These notes report only estimates from a machine-learned model of what the named methods would give, not calculations or measurements. Some random noise has been added.

The estimated DFT-r2SCAN data give the segregation energy (best interface site versus semiconductor bulk, negative values favour pile-up) for Al substituting for Si placed at the dititanium nitride-on-silicon (001) interface (remark: an idealized interface) as -1.1 eV.
Here the solute segregation energy (energy with the dopant at its preferred interface site less that with it in the semiconductor) for Zr2Cu (relaxed from COD 1524981) on silicon (111) with interstitial Ni at the interface (remark: an idealized interface) is given by estimated DFT-r2SCAN as about -2.03 eV.
If estimated DFT-r2SCAN is used for the Cr interstitial at the gallium (α-gallium)/silicon (111) interface (remark: an idealized interface), the resulting segregation energy (minimum dopant energy over interface sites minus its energy within the semiconductor) is -1.3 eV.
According to estimated DFT-r2SCAN, the interfacial segregation energy (energy at the preferred interface site, taking the semiconductor interior as zero) for an interstitial Pd atom at the VRh3 (relaxed from COD 1523066)/germanium (001) interface (remark: an idealized interface) equals -2.17 eV.
In the estimated DFT-r2SCAN description of the Zr interstitial at the europium (bcc)/silicon (001) interface (remark: an idealized interface), the solute segregation energy (energy with the dopant at its preferred interface site less that with it in the semiconductor) is about -3.3 eV.
The segregation energy (dopant energy at the best interface site minus that inside the semiconductor) obtained with estimated DFT-r2SCAN for an extra Co atom between lattice sites at an interface site in the palladium monogermanide/germanium (111) stack (remark: an idealized interface) is -2.6 eV.
The short answer is that the estimated DFT-r2SCAN segregation energy per atom (most stable interface position minus a position inside the semiconductor) for a single Te atom replacing Si where nickel germanide meets SiGe (001) (remark: an idealized interface) is -2.52 eV.
According to estimated DFT-r2SCAN, the segregation energy (best interface site versus semiconductor bulk, negative values favour pile-up) for substitutional Sb on the Si site placed at the titanium-on-silicon (110) interface (remark: an idealized interface) equals about -1.3 eV.
If estimated DFT-r2SCAN is used for As occupying one Si site at the amorphous Ge0.3Si0.7O2/silicon (001) interface (remark: an idealized interface; a learned potential made the glass), the resulting dopant segregation energy (positive if the dopant prefers the semiconductor interior to every interface site) is about -0.5 eV.
If you need the segregation energy (best interface site versus semiconductor bulk, negative values favour pile-up) for an extra O atom between lattice sites at the interface of silicon (001) with an overlayer of amorphous yttrium oxide (remark: an idealized interface; a learned potential made the glass), estimated DFT-r2SCAN gives -1.2 eV.
The value we adopt for the estimated DFT-r2SCAN segregation energy (energy change on moving the dopant from inside the semiconductor to its most stable interface site) of one Sn atom in place of a host Si atom at the interface that silicon (111) forms with palladium (remark: an idealized interface) is -0.4 eV.
Result for Be occupying one Si site sitting between the MgY film and the SiGe (001) surface (remark: an idealized interface), estimated DFT-r2SCAN level, bulk-to-interface segregation energy: -0.8 eV.
Estimated DFT-r2SCAN puts the best-site segregation energy for the Pd interstitial at the interface of magnesium on silicon (110) (remark: an idealized interface) at about -2.3 eV.
Evaluating the dopant segregation energy (best interface site relative to the semiconductor interior, negative if the interface is preferred) for N substituting for Si at the silicon (001) face beneath a layer of MgIn (relaxed from COD 1538230) (remark: an idealized interface) with estimated DFT-r2SCAN gives about -2.6 eV.
